Estimated by a model fitted to DFT

Crystal & Symmetry & System & Functional & Remark & Result \\
\hline
ZrSiO₄ & I4₁/amd & S(O)–La(Zr) center & ML-predicted HSE06 hybrid DFT & shallow levels aren't counted & ε(3+/+) − E_v 1.2 eV \\
HfO2 & Pca21 & W on Hf's site next to interstitial C & ML-predicted HSE06 hybrid DFT & shallow levels aren't counted & ε(6+/5+) − E_v 2.15 eV \\
CdTe & F4̄3m & Tiᵢ diffusion, zinc-blende, q = +4 & ML-estimated r2SCAN meta-GGA & - & migration barrier 1.36 eV \\
2H-AlN & - & Liᵢ–V(Al) center & ML-HSE06 hybrid DFT & - & complex binding energy (energy released on pairing) for (V(Al)–Liᵢ) (q = +1) formed from V(Al) (q = 0) + Liᵢ (q = +1) 1.45 eV \\
bixbyite In₂O₃ & Ia3̄ & P(In)–Fe(In) center & ML-estimated HSE06 hybrid DFT & - & complex binding energy (energy released on pairing) for E_F = E_v + E_g/2 0.26 eV \\
LiTaO3 & R3c & Fe migration by the interstitial mechanism, rhombohedral, charge +2 & ML-r2SCAN meta-GGA & - & migration barrier 1.75 eV \\
ZnTe & F4̄3m & Lu(Zn)–Ga(Te) center & ML-predicted HSE06 hybrid DFT & - & complex binding energy (energy released on pairing) for neutral pair from neutral constituents 2.45 eV \\
alpha-quartz GeO₂ & P3₁21 & Hᵢ–Na(Ge) center & estimated HSE06 hybrid DFT & shallow levels aren't counted & ε(-/2-) − E_v 2.69 eV \\